| Crystal | Symmetry | Method | Static dielectric constant |
|---|---|---|---|
| Sr4Mg3H14 | P-62m | ML-r2SCAN meta-GGA | 12.7 |
| Zr3O5(TeO3) | P-1 | ML-r2SCAN meta-GGA | 20.8 |